Estimates, from a fitted model

For each compound: ML-estimated bulk modulus K [GPa]; ML-estimated enthalpy of formation from the elements [eV per atom]
Ga0.539Ta2.94Ti0.06Se4 is 101, -0.82
Hf2SiS2O12 is 95, -2.59
Cs3AlO3 is 36.1, -2.23
Fe2ZnPd is 139, -0.18
Sr2MgN is 33.4, -0.51
YbO2 is 177, -3.15
Y0.48Se0.52 is 81, -2.10
ErIrS3 is 114, -1.34
Pd3Te4 is 71, -0.37
ZrSnO3 (R-3) is 25.7, -2.77
HoMoFe is 121, -0.09
Cd3In6P2O17 is 132, -2.00
Cu0.78Ag0.22 is 131, 0.03
HoV2 is 85, 0.01
LaNO4 is 71, -1.84
Ni0.22Pt0.78 is 259, -0.04